# Neural-network predictions for materials that may not exist

Cu8HfTi15O40 (space group P1), (010) surface; ML-r2SCAN meta-GGA; ionization energy 6.76 eV
KMnPo2 (space group I-4m2), (1110) surface; ML-r2SCAN meta-GGA; work function φ 4.24 eV
Ag2AsO3F (space group No. 15); ML-r2SCAN meta-GGA; clamped-ion dielectric permittivity ε(∞) 3.93
Sc3HfAl8 intermetallic (space group No. 160); ML-r2SCAN meta-GGA; enthalpy of formation -0.51 eV atom⁻¹
amorphous La83Sr17 oxynitride with 48% N; ML-r2SCAN+rVV10 (remark: a learned potential made the glass); density (d) 5.72 g/cm3
ScGeO3 (space group No. 162); ML-r2SCAN meta-GGA; static dielectric constant 11.3
Ag3SbS4 (space group No. 31); ML-r2SCAN meta-GGA; ε_∞ (r2SCAN) 7.82
Sc2NiSn2 intermetallic (space group No. 12); ML-r2SCAN meta-GGA; Drude plasma energy ħΩ_p 2.67 eV
CoPd (space group P4/mmm), (100) surface; ML-r2SCAN meta-GGA; γ_surf 1.92 J/m^2
HfVGaN (hafnium vanadium gallium nitride) (space group No. 164); ML-r2SCAN meta-GGA (remark: without LO-TO splitting); highest phonon wavenumber at q = 0 (without LO–TO splitting) 577 cm⁻¹
gallium-germanium-silicon-sulfur glass (19 at.% Ga, 26 at.% Ge, 26 at.% Si and 29 at.% S); ML-r2SCAN+D3 (remark: a learned potential made the glass); formation energy E_f -0.28 eV atom⁻¹
Ta(110) deposited on Nb-terminated NbB2(0001) (aluminium diboride type); ML-r2SCAN+rVV10 (remark: this method failed a lab check); work of separation 5.48 J/m^2
Zn9SnS10 (space group C2), at 300 K; ML-r2SCAN meta-GGA; isotopically pure lattice thermal conductivity 6.2 W/m-K
TiS2/monolayer WSe2 contact; ML-r2SCAN+rVV10 with HSE06 band edges (remark: this method failed a lab check); n-type SBH 1.91 eV
Sc3TaO7 (space group C2221), Sc migration by the vacancy mechanism, charge: 3, path: the easiest; ML-HSE06 on a learned potential's paths; activation energy for migration 2.07 eV
lead-carbon-hydrogen glass (44 at.% Pb, 50 at.% C and 6 at.% H, ρ = 2.389 g/cm³); ML-r2SCAN+rVV10 (remark: a learned potential made the glass); ΔE_f 0.19 eV atom⁻¹
BaFeSi (barium iron silicide) (space group No. 63), neutral Ba vacancy defect, barium chemical potential at its upper limit; ML-r2SCAN meta-GGA; ΔE_f 2.20 eV
CuCdF4·4H2O (space group No. 2); ML-r2SCAN+rVV10 (remark: without LO-TO splitting); highest phonon wavenumber at q = 0 (without LO–TO splitting) 3720 cm⁻¹
Ga2AlN3 (gallium aluminum nitride) (space group No. 36), N-site O; ML-r2SCAN with HSE06 band edges (remark: further charges may be stable); trap level E_t − E_v (1+/0) 3.93 eV
SiS2 (space group P21/c), N on S's site, in the growth that favours it most; ML-r2SCAN with HSE06 band edges (remark: further charges may be stable); E_form (E_F at midgap) 1.73 eV
In2LaTaF8 (indium lanthanum tantalum fluoride) (space group No. 139), (213) slab; ML-r2SCAN meta-GGA; γ_surf 0.18 J/m^2
Ba2PoO4 (space group No. 139), neutral O vacancy defect, oxygen chemical potential at its upper limit; ML-r2SCAN meta-GGA; ΔE_f 2.51 eV
LuHfNbGa3 intermetallic (space group No. 123), (101) slab; ML-RPBE; RPBE ΔE_ads(*N) -1.51 eV
Ba0.5Pb0.5Ti0.5Ge0.5O3/LaScO3 heterostructure, strained to BiScO3 (001); an ML model of a dielectric-dependent hybrid + spin-orbit coupling (remark: this method failed a lab check); conduction band offset (LaScO3 relative to Ba0.5Pb0.5Ti0.5Ge0.5O3) 2.03 eV